Machine-learning estimates for known or invented materials.

With ML-r²SCAN, we obtain for Y14Zr5Fe14B14C7N11 [Cmcm] a real part of the dielectric function at 633 nm of 4.6.
With ML-r²SCAN, we obtain for MgRu3Si2 [P4/mmm] a real part of the dielectric function at 633 nm of 2.7.
Calculations on Mg2PdGaAu4 [P4/mmm] with ML-r²SCAN yield a real part of the dielectric function at 633 nm of -13.8.
With ML-r²SCAN, we obtain for RhIr2Al8 [Immm] a real part of the dielectric function at 633 nm of 5.2.
Calculations on TiZn5 [P-1] with ML-r²SCAN yield a real part of the dielectric function at 633 nm of 2.3.
Calculations on SrPtO [P42/mmc] with ML-r²SCAN yield a real part of the dielectric function at 633 nm of 2.7.
Calculations on Zr2Au2Ag [C2/c] with ML-r²SCAN yield a real part of the dielectric function at 633 nm of -1.7.
With ML-r²SCAN, we obtain for Rh4Ir [I4/m] a real part of the dielectric function at 633 nm of -35.7.
Calculations on LiHgSn2P2 [P-3m1] with ML-r²SCAN yield a real part of the dielectric function at 633 nm of 11.8.
Calculations on La2RuGe3 [Fmmm] with ML-r²SCAN yield a real part of the dielectric function at 633 nm of 3.9.
With ML-r²SCAN, we obtain for CaCo10Bi2 [Fmmm] a real part of the dielectric function at 633 nm of -5.2.
With ML-r²SCAN, we obtain for Ta6NbW2 [C2/m] a real part of the dielectric function at 633 nm of -0.8.
With ML-r²SCAN, we obtain for CaZn3Al2 [Cmmm] a real part of the dielectric function at 633 nm of -5.6.
With ML-r²SCAN, we obtain for BaPtGa2 [R-3m] a real part of the dielectric function at 633 nm of -5.3.
With ML-r²SCAN+U, we obtain for Sr3Fe2InO9 [P4/mmm] a real part of the dielectric function at 633 nm of 3.0.
With ML-r²SCAN, we obtain for Rh4Ga2Ge5 [P2/m] a real part of the dielectric function at 633 nm of 4.9.
With ML-r²SCAN, we obtain for CaPd7In2Si2 [C2/m] a real part of the dielectric function at 633 nm of -6.1.
With ML-r²SCAN+rVV10, we obtain for MnCu2SbSe4 [I-42m] a real part of the dielectric function at 633 nm of 7.2.
Calculations on Zr6RhPd [R-3] with ML-r²SCAN yield a real part of the dielectric function at 633 nm of -10.2.
Calculations on CaAgAu [Imma] with ML-r²SCAN yield a real part of the dielectric function at 633 nm of -11.7.
With ML-r²SCAN, we obtain for SrCaY4Si2Ge2 [P4/mbm] a real part of the dielectric function at 633 nm of 7.9.
Calculations on Ce2Rh3Sn5 [Cmc21] with ML-r²SCAN yield a real part of the dielectric function at 633 nm of 2.7.
With ML-r²SCAN, we obtain for ScZnSi [I41md] a real part of the dielectric function at 633 nm of 4.2.
Calculations on Mg2Au4ZnGa [R-3m] with ML-r²SCAN yield a real part of the dielectric function at 633 nm of -22.2.
Calculations on PdRh3Te6 [R3] with ML-r²SCAN yield a real part of the dielectric function at 633 nm of 4.3.
Calculations on FCa2Ni6 [P6/mmm] with ML-r²SCAN yield a real part of the dielectric function at 633 nm of -2.4.
Calculations on Hf3In5 [P4/mmm] with ML-r²SCAN yield a real part of the dielectric function at 633 nm of 1.8.
With ML-r²SCAN+rVV10, we obtain for La16Ga3Ge4Te8C [F-43m] a real part of the dielectric function at 633 nm of 5.9.
With ML-r²SCAN, we obtain for Cu2SnZn2Ga2 [C2/m] a real part of the dielectric function at 633 nm of -26.8.
With ML-r²SCAN, we obtain for BaZn2GaAl [I-4m2] a real part of the dielectric function at 633 nm of -2.6.
Calculations on BaLaGa2Te2 [P4mm] with ML-r²SCAN yield a real part of the dielectric function at 633 nm of 5.1.
Calculations on Zr2Ir [I4/mmm] with ML-r²SCAN yield a real part of the dielectric function at 633 nm of -0.3.